Estimates from a network trained on simulations for possibly hypothetical materials

When the SrGe/Cd$_2$SeTe(001) metal-semiconductor junction is calculated with ML-r2SCAN, the interface energy per unit area is -1.32 J m-2.

When the Mo$_3$S$_4$/6H-SiC(0001) metal-semiconductor junction is calculated with ML-r2SCAN, the interface energy per unit area is 1.90 J m-2.

We ran ML-r2SCAN on CaAg on ZnS(110) and found that its interface energy per unit area is -2.06 J m-2.

When the Ti$_3$Pd$_5$/CdTe(001) metal-semiconductor junction is calculated with ML-r2SCAN, the interface energy per unit area is 0.49 J m-2.